Estimates, from a fitted model

For each compound: ML-estimated static dielectric constant ε_s; ML-estimated band gap E_g [eV]; ML-estimated highest optical phonon frequency [cm⁻¹]; ML-estimated thermal conductivity [W/(m K)]; ML-estimated melting temperature T_m [K]
Rb$_{0.7}$Cs$_{0.3}$AuS: 8.7 2.56 336 0.72 907
CeFeS2O: 21.8 1.14 522 2.47 1559
LiLaEuH$_{2}$O$_{2}$: 18.6 1.45 1064 2.83 1391
ordered AgI$_{0.5}$Br$_{0.5}$: 7.6 2.52 130 0.219 696
Sb1.9Bi0.1O3 [Pccn]: 16.3 3.09 714 1.80 937
YbAsSSe$_{2}$: 23.0 1.00 302 1.02 1086
SrCo$_{0.184}$Ca$_{0.736}$Fe$_{0.16}$Pb$_{1.92}$O$_{6}$: 18.9 1.78 640 1.50 1509
HoZrNbO6: 24.3 4.17 836 2.29 2230
monoclinic LiAlSi$_{1.8}$Ge$_{0.2}$O$_{6}$ [C2/c]: 9.0 7.87 1111 5.1 1629
Ba$_{4}$HoB$_{3}$O$_{10}$: 11.7 5.46 1311 1.54 1797
RbZnH$_{3}$: 7.1 5.05 1610 2.01 559
Ni$_{0.9}$Cr$_{0.1}$O$_{2}$: 12.1 0.82 755 10.8 1225
Ti$_{0.75}$Zr$_{0.25}$O$_{2}$: 44.0 3.40 810 3.17 2053
Cs7NBr4: 8.3 2.14 252 0.405 726
Ca$_{2}$YTaMnO$_{8}$: 23.7 2.18 795 1.47 2063
GaBi$_{2}$ClO$_{4}$: 24.4 2.68 632 1.80 1261